Output of a DFT surrogate for materials that may not exist (not calculations).

I4/mcm CuAl2(211) on P42/mnm ZnSb2O6(100); ML-r2SCAN+rVV10 with HSE06 band edges (remark: this method failed a lab check); electron Schottky barrier: -0.56 eV
Ir2Si(001)/GeS(100); ML-r2SCAN+rVV10 with HSE06 band edges (remark: this method failed a lab check); electron Schottky barrier: 0.91 eV
CoGa(110)/CrN(100); ML-r2SCAN+rVV10 with HSE06 band edges (remark: this method failed a lab check); electron Schottky barrier: 0.48 eV
TiTe2(0001)/MgGeP2(110); ML-r2SCAN+rVV10 with HSE06 band edges (remark: this method failed a lab check); electron Schottky barrier: 1.23 eV